formula	space group	case	functional	work function [eV]
Dy<sub>4</sub>Hf<sub>4</sub>BeSiB<sub>14</sub>	P31m, trigonal	(0001) slab	ML-r2SCAN	4.17
TaCrSn	F-43m, cubic	(110) slab	ML-r2SCAN	4.44